- monoclinic Cu1 O6 Rh1 Sr2 (C2/m): ML-r2SCAN meta-GGA me* 2.1 m₀